Learned estimates of DFT results for materials that may not exist (not first-principles results):

Sc4InGeC2 (P-6m2), (10-10) surface
functional: ML-r2SCAN meta-GGA
surface energy γ: 1.30 J m⁻²